Provenance: each value below was estimated by a machine-learned model emulating the named method, and none was calculated or measured. Some random noise has been added.

For the relaxed work of separation (cost per unit area of detaching the film, with the impurity on the more favourable face) of Co-ended FeSi-type CoSi(111) coated with Cu3Au(111), with a sheet density of 7.0e14 Al atoms per cm² at the boundary (remark: this method has passed no lab check, and failed one on pairs that react), estimated r2SCAN+rVV10 yields 3.03 J/m2.
Note on α-MoB-type MoB(112) coated with TiN(001), with 0.44 ML of F at the boundary (remark: this method has passed no lab check, and failed one on pairs that react): relaxed separation work (lower of the values for leaving the impurity on the film or on the substrate) with estimated r2SCAN+rVV10 is about 0.98 J/m2.
If estimated r2SCAN+rVV10 is used for Ce(001) in contact with anti-CdI2-type Ta2C(01-12) across an interface containing an amount of O equivalent to 0.30 ML (remark: this method has passed no lab check, and failed one on pairs that react), the resulting work of separation (relaxed, with the impurity staying on whichever surface gives the lower energy) is 3.2 J/m².
For an interface holding a sheet density of 9.9e14 Si atoms per cm² between Ir(111) and baddeleyite-type ZrO2(001) (remark: this method failed a lab check: a work of adhesion's change between two substrates), the relaxed film-substrate work of separation at the estimated r2SCAN+rVV10 level of theory is 2.0 J/m².
Modelling Cu(111) in contact with Zr-ended aluminium diboride-type ZrB2(0001) across an interface containing 8.2 C atoms per square nanometre (remark: this method has passed no lab check, and failed one on pairs that react) with estimated r2SCAN+rVV10, one finds that the relaxed work of separation (cost per unit area of detaching the film, with the impurity on the more favourable face) is 3.97 J/m².
Estimated r2SCAN work of separation after relaxation for an overlayer of In(101) on VSi-ended A15-type V3Si(001) with B at an areal density of 2.8 nm^-2 at the buried interface (remark: not checked against measurements): about 1.82 J/m2.
Our estimated r2SCAN+rVV10 estimate of the relaxed separation energy per unit area for TaN(10-10) (tungsten carbide structure) coated with Sn(100), with B at 7.9 atoms per nm² at the boundary (remark: this method has passed no lab check, and failed one on pairs that react) is 1.5 J/m2.
This section concerns the interface between Cu(001) and B-ended TaB2(0001) (aluminium diboride structure) containing 0.15 ML of O (remark: this method has passed no lab check, and failed one on pairs that react), whose separation energy per unit area (after relaxation, impurity kept on the side that minimizes the energy) in estimated r2SCAN+rVV10 is 2.4 J/m².
In this work, the work of separation after relaxation for the Sb(0001)/matlockite-type LaOBr(001) interface after the addition of 0.89 ML of Mn (remark: this method failed a lab check: a work of adhesion's change between two substrates) at the estimated r2SCAN+rVV10 level is 0.3 J/m².
If estimated r2SCAN is used for In(101) on fluorite-type NiSi2(110) with 1.3e15 atoms/cm² of F trapped beneath the film (remark: not checked against measurements), the resulting work of separation after relaxation is 0.3 J/m2.
In estimated r2SCAN+rVV10, the relaxed work of adhesion associated with Ti(0001) bonded to WC-ended W2C(110) (ζ-Fe2N structure) with C at 1/3 monolayer coverage in between (remark: this method has passed no lab check, and failed one on pairs that react) is about 5.2 J/m2.
Our estimated r2SCAN estimate of the relaxed work of separation for a layer of W(110) on a substrate of LaPO4(010) (monazite structure) with 7.0 Cl atoms per square nanometre sandwiched between them (remark: not checked against measurements) is about 0.1 J/m².
Estimated relaxed separation work for the Pd(111)/BaO-ended BaSnO3(001) (cubic perovskite structure) interface after the addition of 6.9 atoms/nm² of F (remark: not checked against measurements) (estimated r2SCAN): about 0.6 J/m2.
With estimated r2SCAN+rVV10, the work of separation (relaxed, with the impurity staying on whichever surface gives the lower energy) for HfO2(111) (baddeleyite structure) coated with NiAl(110), with 1/3 ML of Mg at the boundary (remark: this method failed a lab check: a work of adhesion's change between two substrates) is 1.33 J/m2.
The impurity-modified work of separation for In(101) on zircon-type ScPO4(100) with C at a dose of 4.4e14 cm^-2 trapped beneath the film (remark: this method failed a lab check: a work of adhesion's change between two substrates), according to estimated r2SCAN+rVV10, is 0.56 J/m2.
What does estimated r2SCAN+rVV10 give for the separation energy per unit area (after relaxation, impurity kept on the side that minimizes the energy) of a film of Cu(001) on HfO2(110) (polar orthorhombic hafnia structure) with 1.1e15 atoms/cm² of O at the interface (remark: this method failed a lab check: a work of adhesion's change between two substrates)? about 1.61 J/m2.
The estimated r2SCAN+rVV10 prediction for the relaxed separation work (lower of the values for leaving the impurity on the film or on the substrate) of a film of Au(001) on NaCl(001) (rock salt structure) with P at a coverage of 0.78 ML at the interface (remark: this method failed a lab check: a work of adhesion's change between two substrates) is 0.31 J/m2.
Density functional theory with estimated r2SCAN+rVV10 puts the work of separation for the Au(111)-on-B-type pentoxide-type Nb2O5(111) interface carrying 5.0 atoms of O per square nanometre (remark: this method failed a lab check: a work of adhesion's change between two substrates) at about 0.70 J/m2.
